Note: every value here is a machine-learned estimate of the named method's result; none was calculated or measured. Some random noise has been added.

The ML-estimated HSE06 value of the pair binding energy for the 1NN complex of the S-on-Se substitution with a single B interstitial in zinc-blende ZnSe (remark: all defects neutral) is 1.47 eV.
For a vacancy on the P sublattice with substitutional Ag on the In site as its nearest neighbour in InP, ML-estimated HSE06 gives the binding energy (neutral pair relative to its separate neutral parts, positive if bound) as 2.0 eV.
Q: What is the ML-estimated HSE06 neutral binding energy (referenced to the two isolated neutral defects, positive if pairing is favoured) for an extra Au atom between lattice sites and interstitial B on neighbouring sites in SiGe? A: 1.5 eV.
Based on ML-estimated HSE06, the capture energy (drop in energy on adding one neutral interstitial to the neutral cluster) for an extra Ag atom between lattice sites trapped by a vacancy decorated with three P on adjacent substitutional sites in Ge is estimated at 3.58 eV.
